Learned estimates of DFT results.

Compound & Symmetry & Case & Functional & Result \\
\hline
tetragonal CoSn$_{3}$TlNi$_{16}$AsTeSe & No. 107 & - & ML-DFT-r2SCAN & magnitude of the spin polarization at the Fermi level 2 % \\
cubic Dy-Mn-Cu compound DyMn$_{4}$Cu & No. 216 & - & ML-DFT-r2SCAN & lowest plasmon energy 13 eV \\
monoclinic calcium potassium phosphide (CaK$_{2}$P$_{2}$) & No. 11 & (100) surface, from the bulk band edges & ML-r²SCAN+rVV10 & electron affinity χ 0.7 eV \\
monoclinic indium molybdenum oxide (In$_{2}$Mo$_{4}$O$_{15}$) & No. 14 & - & ML-DFT-r2SCAN & single-crystal elastic constant C11 69 GPa \\